Machine-learning estimates, not calculations

| formula | theory | remark | interfacial work of separation [J m⁻²] |
|---|---|---|---|
| P6/mmm HfB2(11-20) on P-6m2 LiPd(0001) | ML-estimated r²SCAN+rVV10 | - | 3.8 |
| cubic MgAl2O4 (110) covered by TaN (10-11) [P-6m2] | ML-estimated r²SCAN+rVV10 | this method failed a lab check: work of separation | 2.7 |
| monoclinic NbTe2 (20-1) covered by CsCl-type NdZn (100) | ML-estimated r²SCAN+rVV10 | - | 1.8 |
| tetragonal CuGaS2 (101) covered by tetragonal Cr5B3 (101) | ML-estimated r²SCAN+rVV10 | this method failed a lab check: work of separation | 3 |
| cubic CuBr (110) covered by orthorhombic Pb3O4 (100) | ML-estimated r²SCAN+rVV10 | - | 0.4 |
| hexagonal ZnS (0001)A covered by cubic SrCl2 (111) | ML-estimated r²SCAN+rVV10 | - | 0.5 |
| orthorhombic Te2SO7 (110) covered by rutile IrO2 (101) | ML-estimated r²SCAN+rVV10 | this method failed a lab check: work of separation | 1.1 |
| Pm-3n Nb3Au(110) on Pm-3m PaIr3(110) | ML-estimated r²SCAN+rVV10 | - | 6 |
| La(111) on ZrC(110) (rock salt structure) | ML-estimated r²SCAN+rVV10 | this method has passed no lab check, and failed one on pairs that react | 3.4 |
| SiO2 (101) [I-42d] covered by orthorhombic Ag2SiO3 (010) | ML-estimated r²SCAN+rVV10 | - | 1.6 |
| L10 NbIr (101) covered by hcp Er (0001) | ML-estimated r²SCAN+rVV10 | - | 3.7 |
| tetragonal SnO2 (101) covered by orthorhombic Hf3AlN (001) | ML-estimated r²SCAN+rVV10 | this method failed a lab check: work of separation | 4.6 |
| Ag(001) on ZrN(110) (rock salt structure) | ML-estimated r²SCAN+rVV10 | this method has passed no lab check, and failed one on pairs that react | 2.1 |
| rhombohedral GeSb2Te4 (0001) covered by trigonal HfSe2 (0001) | ML-estimated r²SCAN+rVV10 | - | 0.3 |
| orthorhombic SrCaSi (100) covered by monoclinic CoGe (100) | ML-estimated r²SCAN+rVV10 | this method failed a lab check: work of separation | 1.7 |
| Pt3Sn(111) on W5Si3(101) (W5Si3 structure) | ML-estimated r²SCAN+rVV10 | this method has passed no lab check, and failed one on pairs that react | 3.7 |